A fitted model's guesses for materials that may not exist (not first-principles results)

At the ML model of a dielectric-dependent hybrid + spin-orbit coupling level, the interface of KNbO₃ with SrHfO₃, coherently strained to (001)-oriented La₀.₅Bi₀.₅Al₀.₅Sc₀.₅O₃ (remark: this method failed a lab check) shows a valence-band edge of the first layer above that of the second layer of 0.29 eV.
At the ML-r2SCAN meta-GGA level, the aluminum copper silicide Al₂CuSi in Imm2, No. 44 shows a compression modulus of 104 GPa.
According to ML-r²SCAN+U+rVV10, Cr₄Zn₃Al₂Se₄S₈ in P1̄, No. 2 has a shear modulus of 39.9 GPa.
According to ML-r²SCAN+rVV10, Ge₀.₉₄Ga₀.₀₆O₀.₃₂₇N₁.₀₉₅ glass (remark: a learned potential made the glass) has a formation energy E_f of -0.60 eV per atom.
According to ML-r2SCAN meta-GGA, calcium arsenate in R3̄m, No. 166 has an electron effective mass m* of 0.44 m₀.
According to ML-r²SCAN+rVV10, BeSiC2S6 in Pmn21 has a shear modulus of 13.8 GPa.
According to ML-r²SCAN+rVV10 with HSE06 band edges, Fm-3m Rb2O(111) on P-3m1 MgI2(0001) has a valence-band edge of the film above that of the substrate of 3.34 eV.
According to ML-r²SCAN with hybrid band edges, a-Si₀.₆Pb₀.₄O₂/GaN (remark: a learned potential made the glass; this method failed a lab check) has a ΔEc (insulator relative to the semiconductor) of 1.67 eV.
According to ML-HSE06 hybrid DFT, the lead tin zirconium oxide Pb₁₆SnZr₁₅O₄₈ in P1, No. 1 has a predicted E_gap of 3.34 eV.
At the ML-r²SCAN+rVV10 with HSE06 band edges level, tetragonal HfO₂(101) covered by α2-Ti₃Al(101̄0) (remark: this method failed a lab check) shows a φBn of 1.69 eV.
At the ML-r2SCAN meta-GGA level, the barium platinum germanide BaPt₄Ge in C2/m, No. 12 shows a free-carrier plasma frequency of 3.49 eV.
At the ML-r2SCAN meta-GGA level, Tc in Ni at 550 K shows a ΔG_seg (bulk → GB) of -0.22 eV.